ML-r2SCAN gives a-HfSiO4 with a CoMg metal gate (remark: a learned potential made the glass; this method failed a lab check) an effective work function of 3.7 eV.
ML-r2SCAN gives TiPt on amorphous SiO2 (remark: a learned potential made the glass; this method failed a lab check) an effective work function of 4.0 eV.
ML-r2SCAN predicts that a-SiO2 with a Ti3Sr metal gate (remark: a learned potential made the glass; this method failed a lab check) has an effective work function of 2.9 eV.
ML-r2SCAN predicts that a-HfO2 with a crystalline RuN metal gate, with 2 interfacial O atoms per nm² (remark: a learned potential made the glass; this method failed a lab check) has an effective work function of 4.9 eV.
ML-r2SCAN gives Fe3Ta on amorphous SiO2 (remark: a learned potential made the glass; this method failed a lab check) an effective work function of 4.1 eV.
ML-r2SCAN predicts that a-ZrO2 with a ZrRh metal gate (remark: a learned potential made the glass; this method failed a lab check) has an effective work function of 3.8 eV.
ML-r2SCAN gives SbRe on amorphous HfO2 with 4.5 O/nm² between them (remark: a learned potential made the glass; this method failed a lab check) an effective work function of 4.9 eV.
ML-r2SCAN predicts that a-ZrO2 with a Mo3Sn metal gate (remark: a learned potential made the glass; this method failed a lab check) has an effective work function of 4.2 eV.
ML-r2SCAN gives a-SiO2 with an AuTl metal gate (remark: a learned potential made the glass; this method failed a lab check) an effective work function of 3.7 eV.
ML-r2SCAN gives a-ZrO2 with a largely disordered HfNi metal gate, with 2 interfacial O atoms per nm² (remark: a learned potential made the glass; this method failed a lab check) an effective work function of 3.6 eV.
ML-r2SCAN predicts that W3Mn on amorphous Al2O3 (remark: a learned potential made the glass; this method failed a lab check) has an effective work function of 4.1 eV.
ML-r2SCAN gives a-SiO2 with a NbMg metal gate (remark: a learned potential made the glass; this method failed a lab check) an effective work function of 3.4 eV.